These calculated values have been blurred a little, so none is exact

HfO2 (space group Pca21), Ta on the Hf sublattice as a nearest neighbour of the Si_Hf substitutional defect
functional: approximate HSE06
+1/-1 thermodynamic level below the CBM: 0.91 eV

wurtzite AlN, complex of silicon at an aluminum site and a nitrogen interstitial
functional: approximate HSE06
remark: the host may rearrange around Si_Al–N_i(-2)
charge transition level (0/-2) below the conduction band minimum: 0.89 eV

hexagonal La2O3 (space group P-3m1), Ge replacing a La atom next to N on the O site
functional: approximate HSE06
ε(+2/0) measured down from the conduction band edge: 3.48 eV

bulk 2H-WS2, Cl on S's site next to a vacancy of W
functional: approximate HSE06
remark: Cl_S–v_W(-3) may not be converged; at or just beyond a band edge in HSE06
E_C − ε(-2/-3): 0.04 eV

zircon-type HfSiO4, complex of N at an O site and P in place of one Si atom
functional: approximate HSE06
transition level below conduction band (0/-2): 1.19 eV

C-type Sc2O3, O vacancy
functional: approximate HSE06
transition level below conduction band (+2/+1): 2.52 eV

alpha-Al2O3 (space group R-3c), 1NN complex of one N atom in place of a host O atom with N at a site normally held by O
functional: approximate HSE06
distance of the -1/-2 level below the conduction band: 3.99 eV

α-quartz SiO2, interstitial F atom immediately neighbouring Ge occupying one Si site
functional: approximate HSE06
remark: Ge_Si–F_i(+1) can rearrange into a lower defect; Ge_Si–F_i can rearrange into a lower defect
charge transition level (+1/0) below the conduction band minimum: 7.26 eV

wurtzite ZnO, Li_Zn-V_O complex
functional: approximate HSE06
transition level below conduction band (+1/-1): 0.18 eV

h-BN, Be_B-Mg_B pair
functional: approximate HSE06
remark: the host may rearrange around Be_B–Mg_B(+1); Be_B–Mg_B(0) has rearranged away from the named sites
E_C − ε(+1/0): 5.46 eV

β-Si3N4, complex of a C_N substitution and the N vacancy
functional: approximate HSE06
charge transition level (0/-1) below the conduction band minimum: 2.06 eV

HfZrO4 (space group Pc), Y on the Hf sublattice adjacent to Mg at a site normally held by Hf, an ordered alloy
functional: approximate HSE06
remark: Mg_Hf–Y_Hf can rearrange into a lower defect
CBM-referenced depth of ε(0/-1): 4.86 eV

zinc-blende GaAs, Ga on the As site next to substitutional In on the Ga sublattice
functional: approximate HSE06
ε(0/-1) measured down from the conduction band edge: 1.26 eV

monoclinic ZrO2, Mg substituting for Zr paired with a single Y atom replacing Zr at nearest-neighbour distance
functional: approximate HSE06
-1/-3 level below the conduction band minimum: 3.46 eV